Machine-learning estimates, not calculations

We ran ML-predicted r2SCAN+rVV10 on the palladium(111)/copper(100) interface and found that its work of separation is 3.8 J/m^2. When P-31c Ti3O(10-11) on C2/m Ni3Sn4(100) is calculated with ML-predicted r2SCAN+rVV10, the work of separation is 3.7 J/m^2. We ran ML-predicted r2SCAN+rVV10 on P-3m1 ZrTe2(0001) on Pm-3n W(111) and found that its work of separation is 2.2 J/m^2. When barium(110) in contact with aluminum fluoride (011̄2) is calculated with ML-predicted r2SCAN+rVV10 (remark: this method failed a lab check: a work of adhesion's change between two substrates), the work of separation is 0.9 J/m^2. When the Pt₃Ge₂(001)/Cu₂CdSiS₄(010) interface is calculated with ML-predicted r2SCAN+rVV10 (remark: this method failed a lab check: work of separation), the work of separation is 0.6 J/m^2. We ran ML-predicted r2SCAN+rVV10 on palladium(111) in contact with dititanium nitride (111) (remark: this method has passed no lab check, and failed one on pairs that react) and found that its work of separation is 4 J/m^2. When R-3m RbNdSe2(10-14) on F-43m CuI(110) is calculated with ML-predicted r2SCAN+rVV10, the work of separation is 0.4 J/m^2. We ran ML-predicted r2SCAN+rVV10 on titanium nitride (001) in contact with disilicon dinitride oxide (010) (remark: this method failed its lab check) and found that its work of separation is 1.8 J/m^2.